Values estimated by a neural network for real and hypothetical materials.

Formula	Space group	System	Theory	Remark	Result
Mn6Fe9As2C3	P31m	(10-10) surface	ML-r2SCAN meta-GGA	-	E$_{vac}$ − E$_{F}$ 4.25 eV
V6Co12Ga5Ge	Pmmm	(011) surface	ML-r2SCAN meta-GGA	-	E$_{vac}$ − E$_{F}$ 4.37 eV
Y6SO12	R-3	-	ML-r2SCAN meta-GGA	without LO-TO splitting	highest phonon wavenumber at q = 0 (without LO–TO splitting) 790 1/cm
amorphous S-Ga-Ge-Si (27 at.% Ga, 20 at.% Ge and 14 at.% Si, balance S)	-	-	ML-r²SCAN+D3	a learned potential made the glass	estimated band gap (tail states excluded) 1.70 eV